Rough figures, taken from calculations and perturbed at random

{"formula": "zincblende indium monophosphide", "case": "V_In-mediated B_In diffusion, charge state -3", "xc": "approximate r²SCAN", "3D migration energy barrier Em [eV]": 2.82}
{"formula": "diamond-cubic carbon", "case": "migration of the F interstitial, charge state +1", "xc": "approximate HSE", "remark": "The program warned of excitonic_instability at the lowest form or on the highest hop, so an electronic state may not be the lowest; At the highest saddle the closed shell isn't the lowest electronic state; If the spin changes on the way, to 2 unpaired electrons, the barrier in HSE06 could be as low as 4.49 eV", "3D migration energy barrier Em [eV]": 4.67}